Machine-learning estimates, not calculations

- zinc-blende GaP in F-43m, C on Ga's site next to F on P's site: ML-estimated HSE06 (remark: shallow levels aren't counted) E(0/-) - E_VBM 1.6 eV
- 4H-silicon carbide, iron interstitial defect adjacent to a cobalt interstitial defect (Fe_i–Co_i): surrogate HSE06 (remark: shallow levels aren't counted) E(3+/2+) - E_VBM 0.2 eV
- silicon, fluorine interstitial defect adjacent to a chromium interstitial defect (F_i–Cr_i): ML-HSE06 (remark: shallow levels aren't counted) E(2+/0) - E_VBM 0.24 eV
- A-type lanthanum oxide, lithium interstitial defect adjacent to a chlorine-for-oxygen substitution (Li_i–Cl_O): surrogate HSE06 (remark: shallow levels aren't counted) E(-/2-) - E_VBM 5.22 eV
- ferroelectric orthorhombic hafnium oxide, yttrium-for-hafnium substitution adjacent to a boron-for-hafnium substitution (Y_Hf–B_Hf): estimated HSE06 (remark: shallow levels aren't counted) E(+/0) - E_VBM 0.69 eV
- molybdenite (molybdenum disulfide) in P63/mmc, vanadium interstitial defect adjacent to a beryllium interstitial defect: estimated HSE06 (remark: shallow levels aren't counted) E(3+/2+) - E_VBM 0.1 eV
- cassiterite (tin dioxide), chlorine interstitial defect adjacent to a tin monovacancy (Cl_i–V_Sn): ML-HSE06 (remark: shallow levels aren't counted) E(2-/3-) - E_VBM 2.48 eV
- ordered Hf0.5Zr0.5O2 in Pc, chromium interstitial defect adjacent to a nitrogen-for-oxygen substitution (Cr_i–N_O), modeled as an ordered alloy: ML-predicted HSE06 (remark: shallow levels aren't counted) E(3+/2+) - E_VBM 1.68 eV